Predictions of a model fitted to DFT for materials that may not exist (not calculations).

## amorphous Si0.9Sn0.1O2 on 3C-SiC
ML-r²SCAN with hybrid band edges results
remark: a learned potential made the glass; this method failed a lab check
conduction band offset (Si₀.₉Sn₀.₁O₂ relative to 3C-SiC): 2.5 eV

## amorphous Hf₀.₉La₀.₁O₁.₉₅ deposited on Ge₇Sn
ML-r²SCAN with hybrid band edges results
remark: a learned potential made the glass; this method failed a lab check
conduction band offset (Hf₀.₉La₀.₁O₁.₉₅ relative to Ge₇Sn): 3.1 eV

## amorphous Mg0.8Ta0.2O1.3 on 3C-SiC
ML-r²SCAN with hybrid band edges results
remark: a learned potential made the glass; this method failed a lab check
conduction band offset (Mg₀.₈Ta₀.₂O₁.₃ relative to 3C-SiC): 2.7 eV

## amorphous Sn₂Cs₂O₅ deposited on InAs
ML-r²SCAN with hybrid band edges results
remark: a learned potential made the glass; this method failed a lab check
conduction band offset (Sn₂Cs₂O₅ relative to InAs): 1.4 eV

## amorphous Nd₀.₇Ti₀.₃O₁.₆₅ deposited on Si
ML-r²SCAN with hybrid band edges results
remark: a learned potential made the glass; this method failed a lab check; 4f levels left out
conduction band offset (Nd₀.₇Ti₀.₃O₁.₆₅ relative to Si): 1.6 eV

## amorphous Ba₂Nb₂O₇ deposited on Ga₂AsP
ML-r²SCAN with hybrid band edges results
remark: a learned potential made the glass; this method failed a lab check
conduction band offset (Ba₂Nb₂O₇ relative to Ga₂AsP): 1.2 eV

## amorphous Y0.7Nb0.3O1.8 on GaN
ML-r²SCAN with hybrid band edges results
remark: a learned potential made the glass; this method failed a lab check
conduction band offset (Y₀.₇Nb₀.₃O₁.₈ relative to GaN): 1.2 eV

## amorphous Hf₀.₆La₀.₄O₁.₅₄N₀.₁₇ deposited on 4H-SiC
ML-r²SCAN with hybrid band edges results
remark: a learned potential made the glass; this method failed a lab check
conduction band offset (Hf₀.₆La₀.₄O₁.₅₄N₀.₁₇ relative to 4H-SiC): 0.5 eV

## amorphous Nd0.7Dy0.3O1.5 on GaN
ML-r²SCAN with hybrid band edges results
remark: a learned potential made the glass; this method failed a lab check; 4f levels left out
conduction band offset (Nd₀.₇Dy₀.₃O₁.₅ relative to GaN): 1.3 eV

## amorphous Al₀.₆Hf₀.₄O₁.₄₆N₀.₁₆ deposited on 4H-SiC
ML-r²SCAN with hybrid band edges results
remark: a learned potential made the glass; this method failed a lab check
conduction band offset (Al₀.₆Hf₀.₄O₁.₄₆N₀.₁₆ relative to 4H-SiC): 0.9 eV

## amorphous Sm₀.₈Nb₀.₂O₁.₇ deposited on 1L-MoS₂
ML-r²SCAN with hybrid band edges results
remark: a learned potential made the glass; this method failed a lab check; 4f levels left out
conduction band offset (Sm₀.₈Nb₀.₂O₁.₇ relative to MoS₂): 3.0 eV

## amorphous Lu0.5Zr0.5O1.5N0.17 on GaAs
ML-r²SCAN with hybrid band edges results
remark: a learned potential made the glass; this method failed a lab check
conduction band offset (Lu₀.₅Zr₀.₅O₁.₅N₀.₁₇ relative to GaAs): 1.7 eV

## amorphous LuScO3 on GaN
ML-r²SCAN with hybrid band edges results
remark: a learned potential made the glass; this method failed a lab check
conduction band offset (LuScO₃ relative to GaN): 1.6 eV

## amorphous LaTaO₄ deposited on Si
ML-r²SCAN with hybrid band edges results
remark: a learned potential made the glass; this method failed a lab check
conduction band offset (LaTaO₄ relative to Si): 1.5 eV

## amorphous Ta₀.₇Mg₀.₃O₂.₀₅ deposited on InGaAs₂
ML-r²SCAN with hybrid band edges results
remark: a learned potential made the glass; this method failed a lab check
conduction band offset (Ta₀.₇Mg₀.₃O₂.₀₅ relative to InGaAs₂): 2.4 eV

## amorphous Zr0.8Sm0.2O1.9 on 4H-SiC
ML-r²SCAN with hybrid band edges results
remark: a learned potential made the glass; this method failed a lab check; 4f levels left out
conduction band offset (Zr₀.₈Sm₀.₂O₁.₉ relative to 4H-SiC): 0.3 eV